Machine-learning estimates, not calculations

1. 4H-silicon carbide, H-Pt pair (H_i–Pt_Si): ML-HSE06 hybrid DFT association energy for n-type limit, E_F = E_c (energy cost of separating the pair) 0.48 eV
2. diamond cubic silicon, Ag-Ag pair (Ag_Si–Ag_Si): ML-HSE06 hybrid DFT association energy for neutral defects (energy cost of separating the pair) 1.71 eV
3. monoclinic hafnium oxide, F-B pair (F_i–B_Hf): ML-predicted HSE06 hybrid DFT association energy for Fermi level at the host's own trapped hole's level (energy cost of separating the pair) 0.71 eV